K2MgSnTe4 [I-42m, No. 121], antisite Mg on the K sublattice / ML-r²SCAN with HSE06 band edges (remark: further charges may be stable) / E(+1/0) - E_VBM 1.38 eV
Al4Cu3Sb9Pt8(11-22) surface [P6/mmm, No. 191] / ML-r²SCAN+rVV10 / workfunction 4.67 eV